Approximate values: calculated results with some random noise added.

For reference, the approximate hybrid DFT (HSE06) segregation energy from bulk AlN for Cd incorporated on Al or Ga sites at the AlN/GaN(0001) heterojunction interface (impurity sheet density 2.85×10¹⁴ cm⁻²) is about -0.03 eV.
The approximate hybrid DFT (HSE06) prediction for the metastable trap depth E_c − E_t (2+/+) of Fᵢ-Fᵢ in 4H-SiC (P6₃mc, no. 186) (remark: the host may rearrange around F_i–F_i(+2)) is 2.19 eV.
Turning to a WSe₂ (0001)/MgTe₂O₅ (110) junction, the approximate r2SCAN+rVV10 with HSE06 band edges CBM of the film relative to the substrate amounts to -0.79 eV.
Note that the approximate hybrid DFT (HSE06) trap level E_t − E_v (3+/+) for Cuᵢ-C_O in alpha-Al₂O₃ (remark: the host may rearrange around C_O–Cu_i(+3); a level of C_O–Cu_i may be missing) is 2.21 eV.
Here the rigid work of separation for a-ZrO₂ covered by crystalline TaN (remark: a learned potential made the glass) is given by approximate DFT (r2SCAN) as 1.0 J m⁻².
Approximate DFT (r2SCAN) puts the trap level E_t − E_v (+/2-) for N on O's site next to Y on Zr's site in monoclinic ZrO2 (P21/c) at about 2.14 eV.
Here the CBM of the top layer relative to the bottom layer for the 2D heterostructure HfNI/HfSSe is given by approximate r2SCAN+rVV10 with HSE06 band edges as about 1.19 eV.
The E_bind (positive = bound) for neutral pair from neutral constituents for Oᵢ-V_Si in 4H-SiC (remark: v_Si–O_i(0) can rearrange into a lower defect; v_Si–O_i can rearrange into a lower defect; v_Si can rearrange into a lower defect), according to approximate hybrid DFT (HSE06), is about 3.3 eV.
The interfacial segregation energy (Ge bulk reference) that approximate hybrid DFT (HSE06) assigns to substitutional P on Ge or Si sites at the Ge/Si(110) interface (impurity sheet density 1.59×10¹⁴ cm⁻²) is -0.05 eV.
The approximate DFT (r2SCAN) functional places the E_mig along [0 1 0] for Si migration by the interstitial mechanism in Al2O3 (C2/m, θ-phase, charge +4) (remark: In r2SCAN a form with the displaced host atom further from the guest, or the host further rearranged, lies up to 0.2 eV below the lowest compact form) at about 1.51 eV.
Approximate DFT (r2SCAN) energy of the lowest-lying structure found with net charge +2 and pair distance 3.57 Å, referenced to the closest pair for V_O-Sn_Hf in monoclinic HfO₂: 0.58 eV.
We report the approximate r2SCAN+rVV10 with HSE06 band edges CBM of the film relative to the substrate for F-43m BAs(111)B on Fm-3m K2PtCl6(111) as about 0.9 eV.
In the approximate hybrid DFT (HSE06) description of the Si₀.₅Ge₀.₅/Si(111) interface (remark: the alloy is an ordered stand-in), the VBM of Si₀.₅Ge₀.₅ relative to Si is 0.4 eV.
We report the approximate r2SCAN (VASP, relaxed, spin orbit: False) n-SBH change for In_Si at the a-Ni₀.₅₀Si₀.₅₀/Si contact (plane 3, site 3, 4 Si neighbours, sample 3) as 0.3 eV.
Within the approximate DFT (r2SCAN) approximation, the highest saddle-point energy for solute jumps for vacancy-assisted diffusion of substitutional Se on Te sites in ZnTe (q=0) takes the value about 2.05 eV.
